Surrogate-model predictions

| Compound | Space group | System | Functional | Remark | Result |
|---|---|---|---|---|---|
| 4H-SiC | - | one Co atom in an interstitial position paired with an interstitial K atom at nearest-neighbour distance | ML-estimated HSE06 | shallow levels aren't counted | location of ε(+2/+1) above the valence band edge 2.01 eV |
| HfO2 | Pca21 | In occupying one Hf site and interstitial N on neighbouring sites | ML-estimated HSE06 | shallow levels aren't counted | transition level above valence band (+3/+2) 0.69 eV |